Estimated by a model fitted to DFT

{"formula": "3C-silicon carbide", "case": "Ta_i diffusion, neutral charge state", "xc": "estimated r2SCAN meta-GGA", "migration barrier [eV]": 1.56}
{"formula": "AlAs", "sg": "F-43m", "case": "F migration by the vacancy mechanism, zinc-blende, on As's site, paired with a vacancy of As, charge +1", "xc": "estimated r2SCAN meta-GGA", "migration barrier [eV]": 2.54}
{"formula": "GeO2", "sg": "P42/mnm", "case": "C migration by the vacancy mechanism, rutile, on O's site, paired with a vacancy of O, charge 0", "xc": "ML-predicted HSE06 hybrid DFT", "migration barrier [eV]": 2.9}
{"formula": "zincblende zinc telluride", "case": "I_i diffusion, 3+ charge state", "xc": "surrogate HSE06 hybrid DFT", "migration barrier [eV]": 1.29}
{"formula": "wurtzite zinc oxide", "case": "Co_i diffusion, neutral charge state", "xc": "ML-predicted r2SCAN meta-GGA", "migration barrier [eV]": 0.43}